Output of a DFT surrogate for materials that may not exist:

Ge₂Si(0 0 1) surface (P4̄2m) by ML-r²SCAN => ionization energy 4.92 eV
Zn3TeSe2 (P3m1), (0001) surface by ML-r2SCAN+rVV10 => ionization energy 5.54 eV
CsNaI2 (Cmc21), (010) surface by ML-r²SCAN => ionization energy 5.63 eV
InGeCN(112̄0) surface (P3m1) by ML-r²SCAN => ionization energy 5.18 eV